# Learned estimates of DFT results for possibly hypothetical materials

RbTbCaO3 in Cmcm by ML-DD-r2SCANH with spin-orbit coupling (remark: 4f levels left out) -> excess of the least direct gap over the band gap by DD-r2SCANH 0.04 eV
orthorhombic Lu<sub>3</sub>AlSe<sub>6</sub> in Cmc2<sub>1</sub> by ML-DD-r2SCANH with spin-orbit coupling -> excess of the least direct gap over the band gap by DD-r2SCANH 0.08 eV
C2HO2Cl3 in P21/c by ML-DD-r2SCANH with spin-orbit coupling -> excess of the least direct gap over the band gap by DD-r2SCANH 0.03 eV
GeNbSbO5 in P21/c by ML-DD-r2SCANH with spin-orbit coupling -> excess of the least direct gap over the band gap by DD-r2SCANH 0.07 eV
AsSe2 in C2/m by ML-DD-r2SCANH with spin-orbit coupling -> excess of the least direct gap over the band gap by DD-r2SCANH 0.10 eV
CaLa2ZrTe6 in C2/m by ML-DD-r2SCANH with spin-orbit coupling -> excess of the least direct gap over the band gap by DD-r2SCANH 0.33 eV
rhombohedral Sr<sub>3</sub>Bi<sub>4</sub>O<sub>9</sub> in R3 by ML-DD-r2SCANH with spin-orbit coupling -> excess of the least direct gap over the band gap by DD-r2SCANH 0.04 eV
LiZnN in P41212 by ML-DD-r2SCANH -> excess of the least direct gap over the band gap by DD-r2SCANH 0.00 eV
cubic Si<sub>5</sub>O<sub>4</sub>N<sub>4</sub> in F-43m by ML-DD-r2SCANH with spin-orbit coupling -> excess of the least direct gap over the band gap by DD-r2SCANH 0.12 eV
NiWO4 in P2/c by ML-DD-r2SCANH with spin-orbit coupling -> excess of the least direct gap over the band gap by DD-r2SCANH 0.08 eV
KSrScSi2O7 in P21/c by ML-DD-r2SCANH with spin-orbit coupling -> excess of the least direct gap over the band gap by DD-r2SCANH 0.02 eV
CsTiTeO4(SbO4) in P3 by ML-DD-r2SCANH with spin-orbit coupling -> excess of the least direct gap over the band gap by DD-r2SCANH 0.04 eV
tetragonal MgBeSe<sub>2</sub> in I-42d by ML-DD-r2SCANH -> excess of the least direct gap over the band gap by DD-r2SCANH 0.00 eV
Na6Li4Cr5O20 in Pmm2 by ML-DD-r2SCANH with spin-orbit coupling -> excess of the least direct gap over the band gap by DD-r2SCANH 0.01 eV
trigonal CsCrP<sub>2</sub>S<sub>6</sub> in P312 by ML-DD-r2SCANH with spin-orbit coupling -> excess of the least direct gap over the band gap by DD-r2SCANH 0.03 eV
orthorhombic ordered GdI<sub>2.5</sub>Cl<sub>0.5</sub> in F222 by ML-DD-r2SCANH with spin-orbit coupling -> excess of the least direct gap over the band gap by DD-r2SCANH 0.01 eV